compound & space group & theory & mean interband ε2 from 800 to 2500 nm \\
\hline
Y2NiIn8 & P4/mmm & ML-r²SCAN & 42.3 \\
Pd2RhSi3 & P6/mmm & ML-r²SCAN & 21.3 \\
YAl7 & Fm-3m & ML-r²SCAN & 73.6 \\
ScNbBa24 & R-3m & ML-r²SCAN & 28.1 \\